These calculated values have been blurred a little, so none is exact

Compound; Space group; Case; Method; Remark; Migration barrier (along [0 0 1]) [eV]
GeO2; P42/mnm; interstitial Si atom in charge state +2, rutile; approximate r2SCAN; At the lowest form or the saddle a carrier is only weakly bound, and spreads over much of the supercell; 2.11
β-Si3N4; -; mobile interstitial Pt carrying total charge 0; approximate r2SCAN; -; 0.04